Values estimated by a neural network for real and hypothetical materials (not calculations):

When Ra2Ge3SiO10 (P21) is calculated with an ML model of a calculation of effective masses (r2SCAN on HSE06's structure, without spin-orbit coupling), the average hole effective mass is 13.8 mₑ.

When rhombohedral LaInO3 (lanthanum indate) (R-3c, No. 167) is calculated with ML-r2SCAN, the hole mass is 1.18 mₑ.

When trigonal Sr8Pt7ZrTe8O48 (P312, No. 149) is calculated with ML-r2SCAN, the hole mass is 9.8 mₑ.

We ran ML-r2SCAN+rVV10 on trigonal CsBiMgCl6 (P312, No. 149) and found that its hole mass is 15.7 mₑ.

When orthorhombic Sr2CaP2 (Pnma, No. 62) is calculated with ML-HSE06 with spin-orbit coupling where it matters, averaged at 300 K, over all directions, the average effective mass of holes with the HSE06 hybrid functional is 1.00 mₑ.

When K5Co3AgH15 (P3) is calculated with ML-r2SCAN, the hole mass is 48 mₑ.

When monoclinic Ba6Al4Tl9Zn6Cd3F51 (P2_1/c, No. 14) is calculated with ML-r2SCAN, the hole mass is 7.8 mₑ.

We ran ML-r2SCAN on orthorhombic CaNbO2N (calcium niobium oxynitride) (Pmc2_1, No. 26) and found that its hole mass is 1.32 mₑ.

We ran ML-r2SCAN on orthorhombic NaBa2TcN4 (Pmmn, No. 59) and found that its hole mass is 2.80 mₑ.

When rhombohedral Na2Cr2SiSe6 (R3m, No. 160) is calculated with ML-r2SCAN, the hole mass is 1.64 mₑ.

We ran ML-r2SCAN on Na6HfGa2O10 (P-3m1) and found that its hole mass is 6.0 mₑ.

We ran ML-r2SCAN+rVV10 on TeO2F2 (P4/mmm) and found that its hole mass is 1.73 mₑ.

When trigonal Sr7SnTa32O88 (P312, No. 149) is calculated with ML-r2SCAN, the hole mass is 10.7 mₑ.

When cubic NaLiMgSn (F-43m, No. 216) is calculated with ML-r2SCAN+rVV10, the hole mass is 0.244 mₑ.

We ran ML-r2SCAN+rVV10 on trigonal ordered Cs4.5K1.5SmMg3Sb5 (P-3m1, No. 164) and found that its hole mass is 0.96 mₑ.

When triclinic C18H12F4MnGd2O6 (P-1, No. 2) is calculated with ML-r2SCAN+rVV10, the hole mass is 29.4 mₑ.

When monoclinic NaCoH4 (P2_1/c, No. 14) is calculated with ML-r2SCAN, the hole mass is 5.8 mₑ.

When Zn(NO3)2 (Pa-3) is calculated with ML-r2SCAN, the hole mass is 4.7 mₑ.

We ran ML-r2SCAN+U on monoclinic CuLa3NiCoO8 (Pm, No. 6) and found that its hole mass is 0.88 mₑ.

We ran ML-r2SCAN+rVV10 on rhombohedral NaInAg2Cl6 (R3, No. 146) and found that its hole mass is 3.7 mₑ.

We ran ML-r2SCAN+rVV10 on tetragonal Ba2Ca2Sb2O (I4/mmm, No. 139) and found that its hole mass is 0.33 mₑ.

When Li2Mn2CoI5Br3 (P-1) is calculated with ML-r2SCAN+U+rVV10, the hole mass is 1.36 mₑ.

We ran ML-r2SCAN+rVV10 on monoclinic Cs2Li3Pa2Te4Se3 (P2/m, No. 10) and found that its hole mass is 19.3 mₑ.

When trigonal ordered Mg0.75Zn0.25Te (P3m1, No. 156) is calculated with ML-r2SCAN+rVV10, the hole mass is 1.02 mₑ.